Crystal; Method; Remark; εs
amorphous Zr53Nb25La22 oxide; ML-r²SCAN; a learned potential made the glass; 24.0
melt-quenched amorphous Sn0.76Hf0.13Ga0.11O1.945; ML-r²SCAN; a learned potential made the glass; 14.9
melt-quenched amorphous Hf0.52Ta0.29Si0.19O2.145; ML-r²SCAN; a learned potential made the glass; 14.4
melt-quenched amorphous Ge0.63Zr0.19Ga0.18O1.91; ML-r²SCAN; a learned potential made the glass; 9.6